{"formula": "Ca8PtGe15O40", "sg": "P2", "xc": "ML-r2SCAN shifted to the HSE06 gap", "reciprocal dispersive power": 42.7}